These calculated values have been blurred a little, so none is exact

formula; space group; system; theory; remark; result
zinc-blende boron arsenide; F-43m, no. 216; Sn hopping between interstitial positions, doubly positive; approximate HSE; "r2SCAN's barrier changed by +1.13 eV from the smaller supercell to the larger, so it may not be converged in the cell's size; In r2SCAN the search met a form with two or more host atoms on other elements' sites, 2.9 eV under the path's top"; energy barrier for three-dimensional migration 3.21 eV
alpha-quartz silicon dioxide; P3221, no. 154; (H_{i} + C_{O}) complex; approximate HSE; -; trap level E_t − E_v (1+/0) 1.59 eV